Rough figures, taken from calculations and perturbed at random.

The approximate r2SCAN (VASP, relaxed, spin orbit: False) prediction for the change in n-type Schottky barrier height of substitutional Sb on Si site 4 (3 Ti, 1 Ge and 2 Si neighbors) in plane 1 of the amorphous Ti0.50(Si,Ge)0.50/Si0.5Ge0.5 interface (sample 21) is 0.07 eV.
With approximate HSE06, the binding energy Eb (energy cost of separating the pair) for neutral pair from neutral constituents for Sr on Hf's site next to interstitial Cu in monoclinic HfO2 (P21/c) (remark: the host may rearrange around Sr_Hf(0)) is about 6.15 eV.
The value we adopt for the approximate r2SCAN+rVV10 interfacial work of separation of Ir(001) on an AlF3(11−20) substrate (remark: this method failed a lab check: a work of adhesion's change between two substrates) is 0.8 J m⁻².
In the case of CuZn(110) on a CeO2(111) substrate, the φBn from approximate r2SCAN+rVV10 with HSE06 band edges is about 1.0 eV.
The conduction band offset Ec(ZnSe0.5Te0.5) − Ec(Hg0.125Zn0.875Se0.5625Te0.4375) obtained with approximate HSE06 with spin–orbit coupling for the Hg0.125Zn0.875Se0.5625Te0.4375/ZnTe0.5Se0.5 heterojunction on a (001) InP substrate is about 0.4 eV.
The E_mig for 3D diffusion that approximate HSE06 assigns to diffusion of silicon-site tin via silicon vacancies in 3C-silicon carbide (F-43m, +1 charge state, unpaired electrons: 1) is 7.6 eV.
Note that the approximate HSE06 valence band offset Ev(In0.5Al0.5As) − Ev(In0.5Ga0.5As) for the interface of In0.5Al0.5As grown on (001) In0.5Ga0.5As is about -0.06 eV.
Property: E_mig for 3D diffusion; system: Ge migration by the interstitial mechanism in TiO2 (I41/amd, anatase, charge +4); approximate r²SCAN value: 1.5 eV.
[approximate r²SCAN] The E_seg at the most stable site for Bi in Ag at 500 K is about -0.54 eV.
The approximate r²SCAN E_seg at the most stable site for Os in the Ag matrix (T = 450 K) is 0.15 eV.
If you need the binding energy Eb (energy cost of separating the pair) for neutral pair from neutral constituents for the carbon–oxygen complex (C_N–O_N) in c-boron nitride, approximate HSE06 gives 5.7 eV.
In this work, the φBp for YIr2 on α-Ga2O3(0001) (remark: this method failed its lab check) at the approximate r2SCAN with HSE06 band edges level is 4.4 eV.
Estimated conduction band offset Ec(P) − Ec(CuInSe2) for the orthorhombic P(010)/tetragonal CuInSe2(101) heterojunction (approximate r2SCAN+rVV10 with HSE06 band edges): about 0.53 eV.
For MoTe2 on WTeS (remark: this method failed a lab check: barrier for holes), we find the approximate r2SCAN+rVV10 with HSE06 band edges valence band offset Ev(WTeS) − Ev(MoTe2) to be about -0.50 eV.
